# Neural-network predictions (not simulated directly)

At the ML-DFT-r2SCAN level, Ge3Hf2Y3 (P63/mcm) shows an ωp of 2.12 eV.